Machine-learning estimates, not calculations

Within surrogate r2SCAN+rVV10, IrGe(001) (Pnma) on top of Ir3Si4(100) (Pnma) is found to have a work of separation of 3.8 J/m².
CaH2(001) (Pnma) on top of GeS(100) (Pnma) was studied in surrogate r2SCAN+rVV10, where its work of separation equals 0.5 J/m².
FeNi3(110) (Pm-3m) on top of NbO(100) (Pm-3m) was studied in surrogate r2SCAN+rVV10, where its work of separation equals 4.3 J/m².
Within surrogate r2SCAN+rVV10, Fd-3m HfMo2(111) on P63/mmc Mo2GaC(0001) is found to have a work of separation of 6.4 J/m².
Within surrogate r2SCAN+rVV10, PtTe2(0001) (P-3m1) on top of NdZn(111) (Pm-3m) is found to have a work of separation of 2 J/m².
Within surrogate r2SCAN+rVV10, Ta2AlC(0001) (P63/mmc) on top of Hf3Ge2(100) (P4/mbm) is found to have a work of separation of 4 J/m².
HfSi(110) (Pnma) on top of HoTl(100) (Pm-3m) was studied in surrogate r2SCAN+rVV10, where its work of separation equals 2.8 J/m².
Within surrogate r2SCAN+rVV10, Mo3Te4(11-20) (R-3) on top of ScAlO3(100) (Pnma) (remark: this method failed a lab check: work of separation) is found to have a work of separation of 0.6 J/m².
TaNi3(010) (Pmmn) on top of Cr3C(010) (Pnma) was studied in surrogate r2SCAN+rVV10, where its work of separation equals 6 J/m².
Within surrogate r2SCAN+rVV10, LaCd(100) (Pm-3m) on top of TaP(001) (I41md) is found to have a work of separation of 2.9 J/m².
InBi(001) (P4/nmm) on top of YbIn(110) (Pm-3m) was studied in surrogate r2SCAN+rVV10, where its work of separation equals 1 J/m².
Within surrogate r2SCAN+rVV10, PtSn(10-11) (P63/mmc) on top of Mo(110) (Im-3m) is found to have a work of separation of 3.5 J/m².
BaSi2O5(100) (Pnma) on top of ZrMo2O8(20-1) (C2/c) was studied in surrogate r2SCAN+rVV10, where its work of separation equals 0.3 J/m².
GdSb(100) (Fm-3m) on top of Sn(101) (I41/amd) was studied in surrogate r2SCAN+rVV10, where its work of separation equals 1.1 J/m².
Within surrogate r2SCAN+rVV10, NbAs(001) (I41md) on top of LaS(100) (Fm-3m) is found to have a work of separation of 2.2 J/m².
the Si-terminated W5Si3-type W5Si3(110)–Re(0001) interface was studied in surrogate r2SCAN+rVV10 (remark: this method has passed no lab check, and failed one on pairs that react), where its work of separation equals 4.3 J/m².